Estimates from a network trained on simulations for possibly hypothetical materials (not calculations).

Calculations on Zr incorporated on the Sc sublattice in Sc₂O₂S (P6₃/mmc, #194) with ML-hybrid DFT (HSE06) (remark: further charges may be stable) yield a transition level above valence band (+1/0) of 3.01 eV.

With ML-r2SCAN+rVV10 with HSE06 band edges, we obtain for a Sb-on-Si antisite defect in Ga₄SiSb₂Te (I4̄2m, #121) (remark: further charges may be stable) a transition level above valence band (+1/0) of 1.07 eV.

With ML-hybrid DFT (HSE06), we obtain for Cl on O's site in Bi6ZnO7(PO4)2 (C2) (remark: further charges may be stable) a transition level above valence band (+1/0) of 3.48 eV.

With ML-DD-RSH-CAM, we obtain for the O vacancy in RhOCl (Pmmn, #59) (remark: further charges may be stable) a transition level above valence band (+1/0) of 0.80 eV.

With ML-hybrid DFT (HSE06), we obtain for interstitial Mg in MgZnTe2 (I-42d) (remark: further charges may be stable) a transition level above valence band (+1/0) of 2.27 eV.

Calculations on Se incorporated on the As sublattice in ZnAs₈ (P1̄, #2) with ML-hybrid DFT (HSE06) (remark: further charges may be stable) yield a transition level above valence band (+1/0) of 0.77 eV.

With ML-r2SCAN+rVV10 with HSE06 band edges, we obtain for Tl incorporated on the Mg sublattice in MgCd₃S₄ (P4̄3m, #215) (remark: further charges may be stable) a transition level above valence band (+1/0) of 2.28 eV.

With ML-hybrid DFT (HSE06), we obtain for the O vacancy in Ca₄AlVZnO₉ (P2₁/c, #14) (remark: further charges may be stable) a transition level above valence band (+1/0) of 3.04 eV.

With ML-r2SCAN with HSE06 band edges, we obtain for the O vacancy in LaAuOSe (P4bm, #100) (remark: further charges may be stable) a transition level above valence band (+1/0) of 1.47 eV.

With ML-r2SCAN with HSE06 band edges, we obtain for Sr incorporated on the Cs sublattice in Cs₃ZnH₅ (I4/mcm, #140) (remark: further charges may be stable) a transition level above valence band (+1/0) of 3.41 eV.

Calculations on N on O's site in Ca4Ta2O9 (P21/c) with ML-r2SCAN with HSE06 band edges (remark: further charges may be stable) yield a transition level above valence band (+1/0) of 2.05 eV.

With ML-r2SCAN+rVV10 with HSE06 band edges, we obtain for I incorporated on the Se sublattice in BaAsSe₃ (P2₁/c, #14) (remark: further charges may be stable) a transition level above valence band (+1/0) of 1.29 eV.